# Learned estimates of DFT results for materials that may not exist

GaIn2W2 (space group C2/c, #15) / ML-r²SCAN / interband ε2 at 0.75 eV: 29
Au10In4Pd8Ti3Zr5 (space group Pnc2, #30) / ML-r²SCAN / interband ε2 at 0.75 eV: 41
NbPd3Sc2Ti3W (space group P1, #1) / ML-r²SCAN / interband ε2 at 0.75 eV: 61
AgCr4O8 (space group C2/m) / ML-r²SCAN / interband ε2 at 0.75 eV: 8
V2Co2Mg (space group P4/mbm) / ML-r²SCAN / interband ε2 at 0.75 eV: 42
Al4Si3Sr2Zn (space group P-4m2, #115) / ML-r²SCAN / interband ε2 at 0.75 eV: 30
O4TaZr (space group Cmmm, #65) / ML-r²SCAN / interband ε2 at 0.75 eV: 1.9
La5Ti4V (space group P6_3/mmc, #194) / ML-r²SCAN / interband ε2 at 0.75 eV: 59
Ca5Pd6Ag (space group Immm) / ML-r²SCAN / interband ε2 at 0.75 eV: 44
Mo4ScSi3 (space group I4/mcm, #140) / ML-r²SCAN / interband ε2 at 0.75 eV: 52
Al5Bi2In5Pt3 (space group P6_3/mmc, #194) / ML-r²SCAN / interband ε2 at 0.75 eV: 66
Ag2AlPd5 (space group I4/mmm, #139) / ML-r²SCAN / interband ε2 at 0.75 eV: 55
CoZn2Zr (space group Cmcm, #63) / ML-r²SCAN / interband ε2 at 0.75 eV: 41
MnFe2Ge6Rh12 (space group Cmmm) / ML-r²SCAN / interband ε2 at 0.75 eV: 30
Au2Ca3LaSi6 (space group P6/mmm, #191) / ML-r²SCAN / interband ε2 at 0.75 eV: 20
Ca2In3MgMn4 (space group P-4m2, #115) / ML-r²SCAN / interband ε2 at 0.75 eV: 33
Ni2TeZr (space group P4/mmm, #123) / ML-r²SCAN / interband ε2 at 0.75 eV: 20
Fe2PdS6 (space group C2/m, #12) / ML-r2SCAN+rVV10 / interband ε2 at 0.75 eV: 14
Bi3As (space group Imm2) / ML-r²SCAN / interband ε2 at 0.75 eV: 76
P3Pt4Sn (space group Pmm2, #25) / ML-r²SCAN / interband ε2 at 0.75 eV: 39
C3Hf2Zr2 (space group C2/m, #12) / ML-r²SCAN / interband ε2 at 0.75 eV: 22
AlAu5Sn2 (space group C2/m, #12) / ML-r²SCAN / interband ε2 at 0.75 eV: 78
VW3Mo2 (space group Cmmm) / ML-r²SCAN / interband ε2 at 0.75 eV: 29
Cr4GeTe3 (space group I4/mmm, #139) / ML-r2SCAN+rVV10 / interband ε2 at 0.75 eV: 18